- aluminum (space group Fm-3m), isolated Sn impurity: ML-DFT-r2SCAN solution energy relative to the elemental solute 1.14 eV
- Fe3Ta deposited on a-Al2O3: ML-DFT-r2SCAN (remark: a learned potential made the glass; this method failed a lab check) effective work function 4.11 eV